Estimated by a model fitted to DFT

rock-salt MgO, nearest-neighbor pair of a fluorine interstitial and phosphorus on the oxygen site by ML-HSE06 => pair binding energy at total charge +2 3.4 eV
α-quartz SiO2, Zn-on-Si substitution with substitutional C on the O site as its nearest neighbour by ML-estimated HSE06 => binding energy of the neutral pair 5.28 eV
hafnon, HfSiO4, single C interstitial directly beside Al occupying one Si site by ML-predicted HSE06 => binding energy (Fermi level at the valence band's top) 1.51 eV
beta-Si3N4 (P63/m), 1NN complex of As substituting for N with one B atom in place of a host Si atom by ML-estimated HSE06 => complex binding energy, As_N(0) + B_Si(-1) → As_N–B_Si(-1) 0.8 eV
zinc-blende SiGe, P on Ge's site next to interstitial Si, an ordered alloy by ML-HSE06 => pair binding energy for a Fermi level at the conduction band's bottom 0.83 eV
BN (F-43m), C on B's site next to Sr on B's site by surrogate HSE06 => binding energy in the neutral charge state 5.07 eV
wurtzite BeO, Na replacing a Be atom paired with a H interstitial by ML-predicted HSE06 => binding energy (positive if they attract) (Na_Be(-1) + H_i(-1) → Na_Be–H_i(-2)) -0.4 eV
sinoite (Si2N2O), S on N's site next to Sc on Si's site by estimated HSE06 => binding energy when E_F lies at the conduction band's bottom -0.24 eV